Surrogate-model predictions

At the ML-predicted r2SCAN+rVV10 level, orthorhombic Cu2SnTe3(101) covered by tetragonal In(101) shows an interfacial work of separation of 0.7 J m-2.
At the ML-predicted r2SCAN+rVV10 level, tetragonal Cs2HgO2(001) covered by hexagonal BeO(10-10) shows an interfacial work of separation of 0.4 J m-2.
According to ML-predicted r2SCAN+rVV10, orthorhombic Y3Ge4(001) covered by tetragonal CoSn2(100) has an interfacial work of separation of 1.6 J m-2.
At the ML-predicted r2SCAN+rVV10 level, orthorhombic MgTi2O5(023) covered by hexagonal V2AlC(0001) (remark: this method failed a lab check: work of separation) shows an interfacial work of separation of 2.5 J m-2.
At the ML-predicted r2SCAN+rVV10 level, P21/m Nb2Se3(10-1) on P4/mmm MnAl(001) shows an interfacial work of separation of 1.6 J m-2.
At the ML-predicted r2SCAN+rVV10 level, tetragonal Nb3Si(100) covered by hexagonal YCu5(10-10) shows an interfacial work of separation of 3.2 J m-2.
According to ML-predicted r2SCAN+rVV10, cubic Cs2GeF6(111) covered by cubic YIr2(111) (remark: this method failed a lab check: work of separation) has an interfacial work of separation of 0.7 J m-2.
At the ML-predicted r2SCAN+rVV10 level, trigonal TiS2(0001) covered by cubic Ge(111) shows an interfacial work of separation of 0.9 J m-2.
According to ML-predicted r2SCAN+rVV10, P-4m2 AlInP2(100) [zincblende (110)] on Fd-3m ZnAl2O4(110) has an interfacial work of separation of 1.7 J m-2.
At the ML-predicted r2SCAN+rVV10 level, a film of Hf(0001) on CaWO4(112) (scheelite type) (remark: this method failed a lab check: a work of adhesion's change between two substrates) shows an interfacial work of separation of 2 J m-2.
According to ML-predicted r2SCAN+rVV10, Fd-3m NdPt2(100) on Cmcm AgCuS(010) (remark: this method failed a lab check: work of separation) has an interfacial work of separation of 2.3 J m-2.
According to ML-predicted r2SCAN+rVV10, Fd-3m LaRh2(111) on I4/mmm Ca4Sb2O(001) (remark: this method failed a lab check: work of separation) has an interfacial work of separation of 1.5 J m-2.
According to ML-predicted r2SCAN+rVV10, cubic Na(100) covered by tetragonal Ti2N(110) has an interfacial work of separation of 1.1 J m-2.
According to ML-predicted r2SCAN+rVV10, tetragonal InGaSb2(112) [zincblende (110)] covered by hexagonal Co(0001) (remark: this method failed a lab check: work of separation) has an interfacial work of separation of 1.9 J m-2.
At the ML-predicted r2SCAN+rVV10 level, hexagonal MoSe2(0001) covered by orthorhombic Pd3S(001) (remark: this method failed a lab check: work of separation) shows an interfacial work of separation of 1 J m-2.
According to ML-predicted r2SCAN+rVV10, cubic LaRh2(100) covered by cubic PdAs2(100) has an interfacial work of separation of 2.8 J m-2.
According to ML-predicted r2SCAN+rVV10, orthorhombic BiCuS2(001) covered by hexagonal LiO(10-10) has an interfacial work of separation of 0.4 J m-2.
At the ML-predicted r2SCAN+rVV10 level, tetragonal Cu2CdGeTe4(103) covered by orthorhombic Sr2Ta2O7(010) shows an interfacial work of separation of 0.3 J m-2.
According to ML-predicted r2SCAN+rVV10, P-1 CaGe2O5(010) on I4/mmm Sr2TiO4(001) has an interfacial work of separation of 0.6 J m-2.
At the ML-predicted r2SCAN+rVV10 level, cubic NdTe(100) covered by hexagonal LaGa2(10-12) shows an interfacial work of separation of 1.4 J m-2.
At the ML-predicted r2SCAN+rVV10 level, Fd-3m Ti2C(111) on Pm-3m MgPd(100) shows an interfacial work of separation of 4.2 J m-2.
According to ML-predicted r2SCAN+rVV10, trigonal Mg3Sb2(0001) covered by hexagonal NbAu2(10-10) (remark: this method failed a lab check: work of separation) has an interfacial work of separation of 2.4 J m-2.
At the ML-predicted r2SCAN+rVV10 level, rhombohedral Bi2Te2Se(0001) covered by hexagonal WSe2(0001) shows an interfacial work of separation of 0.3 J m-2.
At the ML-predicted r2SCAN+rVV10 level, trigonal CaMg2As2(10-11) covered by tetragonal AlInAs2(001) [zincblende (100)] shows an interfacial work of separation of 0.8 J m-2.
According to ML-predicted r2SCAN+rVV10, P63/mmc Mo2GaC(0001) on P4/nmm SnO(001) (remark: this method failed a lab check: work of separation) has an interfacial work of separation of 2.1 J m-2.
According to ML-predicted r2SCAN+rVV10, cubic TaIr3(111) covered by cubic Pd(110) has an interfacial work of separation of 4.2 J m-2.
According to ML-predicted r2SCAN+rVV10, cubic ZnAl2S4(110) covered by cubic Na(110) (remark: this method failed a lab check: work of separation) has an interfacial work of separation of 0.9 J m-2.
According to ML-predicted r2SCAN+rVV10, tetragonal Ba2Nb5O9(001) covered by hexagonal BaAg5(0001) has an interfacial work of separation of 1.4 J m-2.
At the ML-predicted r2SCAN+rVV10 level, cubic Pd13Te3(111) covered by cubic Cu(111) shows an interfacial work of separation of 2.9 J m-2.
At the ML-predicted r2SCAN+rVV10 level, a film of Ag(001) on NiSi2(110) (fluorite type) (remark: this method has passed no lab check, and failed one on pairs that react) shows an interfacial work of separation of 2 J m-2.
At the ML-predicted r2SCAN+rVV10 level, cubic AgI(111)B covered by hexagonal MgB2(10-11) (remark: this method failed a lab check: work of separation) shows an interfacial work of separation of 0.9 J m-2.
At the ML-predicted r2SCAN+rVV10 level, R-3m KPrO2(10-14) on Pnma MoO3(100) shows an interfacial work of separation of 1.1 J m-2.